Predictions of a model fitted to DFT:

| Crystal | Method | Remark | Schottky barrier height for electrons [eV] |
|---|---|---|---|
| Sn(100) on a Cu2GeSe3(010) substrate | ML-r²SCAN+rVV10 with HSE06 band edges | this method failed a lab check | 0.1 |